Properties predicted by machine learning for materials that may not exist

We ran ML-r²SCAN+rVV10 on an I4/mmm indium(110)/Fm-3m Co<sub>2</sub>MnSn(100) junction (remark: this method failed a lab check) and found that its ideal work of separation is 3.01 J/m².

We ran ML-HSE06 hybrid DFT on orthorhombic Ba<sub>5</sub>Fe<sub>4</sub>Co<sub>5</sub>Ni<sub>4</sub>Ge<sub>2</sub> in Pmm2 and found that its estimated VBM–CBM gap is 0.00 eV.